Estimated by a model fitted to DFT

estimated hybrid DFT (HSE06) run on zinc-blende BN, defect pair of a N vacancy defect and a Mg-for-B substitution (remark: shallow levels aren't counted) finished: double donor level (+/2+) below Ec = 4.67 eV
ML-estimated hybrid DFT (HSE06) run on ZrHfO₄ (space group Pc, #7), defect pair of a Sr-for-Hf substitution and a Fe-for-Zr substitution, compositionally ordered alloy (remark: shallow levels aren't counted) finished: triple acceptor level (3-/2-) above Ev = 1.66 eV
ML-predicted hybrid DFT (HSE06) run on α-quartz SiO2 (space group P3221), interstitial Cu next to interstitial vanadium (V, which isn't a vacancy) finished: E_bind ((Cuᵢ-vanadiumᵢ)⁺ from Cuᵢ⁺ + vanadiumᵢ⁰, isolated defects minus complex) = 1.24 eV
ML-estimated DFT (r2SCAN) run on SiGe (space group F4̄3m, #216), interstitial Co (Coᵢ) diffusion, ordered zinc-blende, charge state 0 finished: migration barrier = 0.39 eV
ML-estimated hybrid DFT (HSE06) run on zircon (ZrSiO₄), defect pair of a N-for-O substitution and a Be-for-Si substitution finished: E_bind (p-type limit, EF = Ev, isolated defects minus complex) = 3.74 eV
ML-predicted hybrid DFT (HSE06) run on diamond cubic Si, defect pair of vanadium in an interstitial position and Na in an interstitial position finished: E_bind ((Naᵢ-vanadiumᵢ)²⁺ from Naᵢ⁺ + vanadiumᵢ⁺, isolated defects minus complex) = -0.06 eV
estimated hybrid DFT (HSE06) run on bromellite (BeO), defect pair of a N-for-O substitution and a F-for-O substitution finished: E_bind ((F_O-N_O)⁰ from F_O⁺ + N_O⁻, isolated defects minus complex) = 0.99 eV
estimated hybrid DFT (HSE06) run on α-Al₂O₃, defect pair of a Hf-for-Al substitution and a Fe-for-Al substitution (remark: shallow levels aren't counted) finished: triple acceptor level (3-/2-) above Ev = 7.88 eV
estimated hybrid DFT (HSE06) run on monoclinic Ga₂O₃, defect pair of Cu in an interstitial position and a Ti-for-Ga substitution finished: E_bind ((Ti_Ga-Cuᵢ)⁺ from Ti_Ga⁰ + Cuᵢ⁺, isolated defects minus complex) = 0.16 eV
surrogate hybrid DFT (HSE06) run on zinc-blende CdTe (space group F4̄3m, #216), defect pair of a Te vacancy defect and a Ta-for-Cd substitution finished: E_bind (p-type limit, EF = Ev, isolated defects minus complex) = -0.63 eV
ML-estimated hybrid DFT (HSE06) run on wurtzite GaN, defect pair of a F-for-N substitution and a Br-for-N substitution finished: E_bind ((Br_N-F_N)⁴⁺ from Br_N²⁺ + F_N²⁺, isolated defects minus complex) = -1.42 eV
ML-estimated DFT (r2SCAN) run on TaN (space group P6̄m2, #187), Fe–vacancy pair moving on the N sublattice, WC-type finished: migration barrier = 4.79 eV
surrogate hybrid DFT (HSE06) run on diamond-cubic Ge (space group Fd-3m), Mg on Ge's site next to interstitial vanadium (V, which isn't a vacancy) finished: E_bind ((Mg_Ge-vanadiumᵢ)⁰ from Mg_Ge²⁻ + vanadiumᵢ²⁺, isolated defects minus complex) = 1.47 eV
surrogate hybrid DFT (HSE06) run on ferroelectric orthorhombic HfO₂, defect pair of Co in an interstitial position and an Y-for-Hf substitution finished: E_bind ((Y_Hf-Coᵢ)²⁻ from Y_Hf⁻ + Coᵢ⁻, isolated defects minus complex) = 0.14 eV
ML-estimated DFT (r2SCAN) run on GaAs (space group F4̄3m, #216), Nb–vacancy pair moving on the Ga sublattice, zinc-blende, charge state -1 finished: migration barrier = 2.07 eV
estimated hybrid DFT (HSE06) run on zincite (ZnO), defect pair of N in an interstitial position and a Cu-for-Zn substitution finished: E_bind ((Cu_Zn-Nᵢ)²⁺ from Cu_Zn⁰ + Nᵢ²⁺, isolated defects minus complex) = 0.77 eV
ML-hybrid DFT (HSE06) run on alpha-quartz GeO₂ (space group P3₁21, #152), defect pair of N in an interstitial position and K in an interstitial position (remark: shallow levels aren't counted) finished: donor level (0/+) below Ec = 3.04 eV
surrogate hybrid DFT (HSE06) run on 2H-AlN, defect pair of an Y-for-Al substitution and a Ba-for-Al substitution finished: E_bind ((Ba_Al-Y_Al)⁻ from Ba_Al⁻ + Y_Al⁰, isolated defects minus complex) = 0.05 eV
ML-predicted hybrid DFT (HSE06) run on bixbyite In₂O₃ (space group Ia3̄, #206), defect pair of Cu in an interstitial position and Cu in an interstitial position finished: E_bind ((Cuᵢ-Cuᵢ)⁺ from Cuᵢ⁺ + Cuᵢ⁺ + e⁻, isolated defects minus complex) = 0.1 eV
estimated DFT (r2SCAN) run on InP (space group F-43m), O migration by the interstitial mechanism, zinc-blende, charge -2 finished: migration barrier = 1.85 eV
ML-predicted hybrid DFT (HSE06) run on MoS2 (space group P63/mmc), Ru migration by the interstitial mechanism, bulk 2H, charge 0 finished: migration barrier = 1.38 eV
ML-predicted DFT (r2SCAN) run on CaF₂ (space group Fm3̄m, #225), interstitial Ge (Geᵢ) diffusion, fluorite-type, charge state 0 finished: migration barrier = 0.85 eV
ML-hybrid DFT (HSE06) run on zircon-type HfSiO₄, defect pair of Na in an interstitial position and an O vacancy defect finished: E_bind ((Vac_O-Naᵢ)²⁻ from Vac_O⁻ + Naᵢ⁻, isolated defects minus complex) = 2.52 eV
estimated hybrid DFT (HSE06) run on rutile SnO₂ (space group P4₂/mnm, #136), defect pair of a Nb-for-Sn substitution and a B-for-Sn substitution finished: E_bind (EF = Ev + Eg/2, isolated defects minus complex) = 0.72 eV
ML-hybrid DFT (HSE06) run on cubic BAs (space group F-43m), B on As's site next to Ti on B's site finished: E_bind (neutral pair from neutral constituents, isolated defects minus complex) = 2.13 eV
ML-hybrid DFT (HSE06) run on AlAs (space group F-43m), C migration by the vacancy mechanism, zinc-blende, on As's site, paired with a vacancy of As, charge +2 finished: migration barrier = 2.39 eV
ML-predicted hybrid DFT (HSE06) run on β-Si₃N₄, defect pair of a Li-for-Si substitution and a Ge-for-Si substitution (remark: shallow levels aren't counted) finished: transition level (5-/3-) below Ec = 0.04 eV
surrogate hybrid DFT (HSE06) run on CuAu-type GaInAs₂, defect pair of a N-for-As substitution and an In antisite on the Ga site, compositionally ordered alloy finished: E_bind (neutral pair from neutral constituents, isolated defects minus complex) = 0.36 eV
ML-predicted hybrid DFT (HSE06) run on 4H-SiC (space group P63mc), Ag on Si's site next to Mg on Si's site (remark: shallow levels aren't counted) finished: triple acceptor level (3-/2-) above Ev = 1.79 eV
estimated DFT (r2SCAN) run on CoSi₂ (space group Fm3̄m, #225), Zn–vacancy pair moving on the Si sublattice, fluorite-type finished: migration barrier = 1.83 eV
ML-predicted DFT (r2SCAN) run on ZnTe (space group F4̄3m, #216), interstitial I (Iᵢ) diffusion, zinc-blende, charge state +1 finished: migration barrier = 0.78 eV
ML-estimated hybrid DFT (HSE06) run on ZrO₂ (space group P2₁/c, #14), interstitial Mn (Mnᵢ) diffusion, monoclinic, charge state 0 finished: migration barrier = 2.49 eV